Machine-learning estimates, not calculations

## perovskite LaLuO3(100) covered by cubic Ag2O(110)
surrogate r2SCAN+rVV10 results
work of separation: 1.47 J/m²

## Cmcm FeAl6(001) on P42/nmc HfO2(101)
surrogate r2SCAN+rVV10 results
remark: this method failed a lab check: work of separation
work of separation: 1.54 J/m²